# Estimates from a network trained on simulations for possibly hypothetical materials

With ML-DFT (r2SCAN), we obtain for ordered Zn0.5Mg0.5La (No. 99) a cohesive energy of 2.89 eV atom⁻¹.